(101̄4)-oriented LaGa₆Fe₁₀Ni₇Pd surface in R3̄m, #166; an ML model of the study of adsorption in HSE06 (starting from r2SCAN's structures); CO adsorption energy (HSE06): -2.0 eV
GaSb/In0.125Al0.75Ga0.125As on InP(001); ML-HSE06+SOC (remark: this method failed a lab check); conduction band discontinuity ΔEc (positive if higher in the second layer): -0.1 eV
Ag–Se glass (7 at.% Ag and 93 at.% Se); ML-r2SCAN+rVV10 (remark: a learned potential made the glass); Young's modulus E: 16 GPa
Y42Mn14Nb3Ga7Tc in P-31c; ML-DFT (r2SCAN); E_f: -0.1 eV atom⁻¹
SnO (001) contacted by ZrH₂ (112); ML-r2SCAN+rVV10 with HSE06 band edges (remark: this method failed a lab check); n-type Schottky barrier height: -0.3 eV
film of Al (111) on CaWO₄ (112); ML-r2SCAN+rVV10 with HSE06 band edges; n-type Schottky barrier height: 0.8 eV
Ge2Mn3O8 in Cmce; ML-hybrid DFT (HSE06); estimated VBM–CBM gap: 2.3 eV
film of rhombohedral MoS₂ (0001) on SnS₂ (0001); ML-r2SCAN+rVV10 with HSE06 band edges; valence band discontinuity ΔEv (positive if higher in the film): 1.6 eV
junction between β-Al₀.₅In₀.₂₅Ga₁.₂₅O₃ and β-AlGaO₃, pseudomorphic on β-Al₁.₅In₀.₂₅Ga₀.₂₅O₃(010); an ML model of a dielectric-dependent hybrid+SOC (remark: this method failed a lab check); valence band discontinuity ΔEv (positive if higher in the first layer): 0.2 eV
R-3m YOF(0001) on F-43m GaAs(110); ML-r2SCAN+rVV10 with HSE06 band edges; valence band discontinuity ΔEv (positive if higher in the film): -3.4 eV
In0.125Al0.1875Ga0.6875N/In0.0625Ga0.9375N on GaN(0001); ML-HSE06+SOC (remark: this method failed a lab check); valence band discontinuity ΔEv (positive if higher in the first layer): 0.0 eV
La₅In₂Ni₃Pt₂ in I4̄m2, #119; ML-DFT (r2SCAN); bulk modulus: 69 GPa
Al in Fd-3m, dilute Si solute; ML-DFT (r2SCAN); dissolution energy from the elemental solute: 0.6 eV
(101̄3)-oriented MnNbBr₆ surface in P3̄1c, #163; ML-r2SCAN+rVV10; surface energy per unit area: 0.2 J/m²
Ba2SrTaFe3Si2O14 in P-4; ML-hybrid DFT (HSE06); electronic part of the relative permittivity (εel): 3.4
Sm₂HfO₂ in I4/mmm, #139, pair of Hf_Sm and Sm_Hf antisite defects, charge: 0; ML-DFT (r2SCAN); energy cost of swapping two nearby atoms: 2.0 eV